Estimated by a model fitted to DFT

Fm-3m PrH2(110) on R-3m Ba3As2O8(01-12) by ML-estimated r²SCAN+rVV10 (remark: this method failed a lab check: work of separation) => work of separation 1.18 J m-2